Calculated results with some random noise added

crystal, space group, system, functional, remark, result
diamond cubic Si, Fd-3m, single F interstitial adjacent to the C_i defect, approximate HSE06, at or just beyond a band edge in HSE06, transition level above valence band (+2/0) -0.25 eV
monoclinic HfO2, -, La_Hf-Li_i complex, approximate HSE06, -, (+1/0) level measured from the valence band maximum 0.75 eV